{"formula": "In3ScO6", "sg": "Pnma", "xc": "ML-r²SCAN", "bulk modulus [GPa]": 173}
{"formula": "Ca3Zn2Al4", "sg": "C2/m, No. 12", "xc": "ML-r²SCAN", "plasma frequency [eV]": 3.70}